# Properties predicted by machine learning for real and hypothetical materials

When MgLi2SiO4 (space group P3m1, No. 156) is calculated with ML-r²SCAN, the bulk modulus is 97 GPa.
We ran ML-r²SCAN+rVV10 with HSE06 band edges on monolayer α-In2Se3 (tetrahedral In down) on Sb(01-12) (remark: this method failed a lab check) and found that its electron barrier is 0.35 eV.